{"compound": "TiO2(101) [I4_1/amd] with a Pd5B2(201) overlayer", "method": "ML-r²SCAN+rVV10 with HSE06 band edges", "remark": "this method failed a lab check", "Schottky barrier Φ_n [eV]": 0.20}